Approximate values from a learned model for possibly hypothetical materials (not first-principles results)

In2 P4 Sn1 Zn1 (I-42m), Zr-for-In substitution (Zr<sub>In</sub>); ML-r²SCAN with HSE06 band edges (remark: further charges may be stable); ε(+/0) − E<sub>v</sub>: 1.18 eV
C<sub>15</sub>H<sub>13</sub>BrO<sub>3</sub>S (Pm), S vacancy (V<sub>S</sub>); ML-DD-RSH-CAM (remark: further charges may be stable); ε(+/0) − E<sub>v</sub>: 1.17 eV
HgMgS2 (Pmc21), S on Mg's site; ML-r²SCAN with HSE06 band edges (remark: further charges may be stable); ε(+/0) − E<sub>v</sub>: 0.92 eV
Bi2TeSe2 (P-3m1), Bi vacancy; ML-DD-RSH-CAM (remark: further charges may be stable); ε(+/0) − E<sub>v</sub>: 0.34 eV
MgZn7O8 (P3m1), Cl on O's site; ML-DFT-HSE06 (remark: further charges may be stable); ε(+/0) − E<sub>v</sub>: 2.78 eV
In2 O3 (C2/m), Zr-for-In substitution (Zr<sub>In</sub>); ML-PBE0 (remark: further charges may be stable); ε(+/0) − E<sub>v</sub>: 2.95 eV
B2 C5 Li1 N1 (Pnma), interstitial H (H<sub>i</sub>); ML-r²SCAN with HSE06 band edges (remark: further charges may be stable); ε(+/0) − E<sub>v</sub>: 1.07 eV
Cs2RbSrThAs3 (P21/c), As vacancy; ML-DFT-HSE06 (remark: further charges may be stable); ε(+/0) − E<sub>v</sub>: 1.55 eV
Ba4 Mg1 N6 Si2 (Fddd), S-for-N substitution (S<sub>N</sub>); ML-DD-RSH-CAM (remark: further charges may be stable); ε(+/0) − E<sub>v</sub>: 2.85 eV
La2SiO5 (C2/c), Br on O's site; ML-r²SCAN with HSE06 band edges (remark: further charges may be stable); ε(+/0) − E<sub>v</sub>: 5.13 eV
Hg1 S1 (F-43m), F-for-S substitution (F<sub>S</sub>); ML-r²SCAN+rVV10 with HSE06 band edges (remark: further charges may be stable); ε(+/0) − E<sub>v</sub>: 0.38 eV
ordered In<sub>0.5</sub>Ga<sub>1.5</sub>O<sub>3</sub> (P-1), Sn-for-In substitution (Sn<sub>In</sub>); ML-r²SCAN with HSE06 band edges (remark: further charges may be stable); ε(+/0) − E<sub>v</sub>: 3.72 eV
GaAlN2 (I-42d), Ge on Al's site; ML-DFT-HSE06 (remark: further charges may be stable); ε(+/0) − E<sub>v</sub>: 4.26 eV
MgFe2O4 (Fd-3m), Al on Mg's site; ML-r²SCAN with HSE06 band edges (remark: further charges may be stable); ε(+/0) − E<sub>v</sub>: 3.12 eV
Cl2 Hg2 O2 Sr1 (P2<sub>1</sub>/c), Hg on the Sr site (Hg<sub>Sr</sub>); ML-DFT-HSE06 (remark: further charges may be stable); ε(+/0) − E<sub>v</sub>: 0.40 eV
Na4Ga3Ti3O12Cl (P-43n), O vacancy; ML-DD-RSH-CAM (remark: further charges may be stable); ε(+/0) − E<sub>v</sub>: 4.91 eV